{"compound": "hexagonal SrAgP", "space_group": "P6₃/mmc, no. 194", "system": "dysprosium replacing silver, under the most favorable growth conditions for the defect", "method": "ML-r²SCAN with HSE06 band edges", "remark": "further charges may be stable", "formation energy with Fermi level in mid gap [eV]": 2.7}
{"compound": "InGaAg2S4", "space_group": "P-1", "system": "Ga_In defect, Δμ at the growth limit of lowest defect ΔHf", "method": "ML-r²SCAN with HSE06 band edges", "remark": "further charges may be stable", "formation energy with Fermi level in mid gap [eV]": 0.0}
{"compound": "SnGe4Te5", "space_group": "Cm", "system": "Sb on Te's site, in the growth that favours it most", "method": "ML-r²SCAN with HSE06 band edges", "remark": "further charges may be stable", "formation energy with Fermi level in mid gap [eV]": 0.2}
{"compound": "Ga4C2SeS", "space_group": "I-4", "system": "Va_S defect, Δμ at the growth limit of lowest defect ΔHf", "method": "ML-r²SCAN with HSE06 band edges", "remark": "further charges may be stable", "formation energy with Fermi level in mid gap [eV]": 1.9}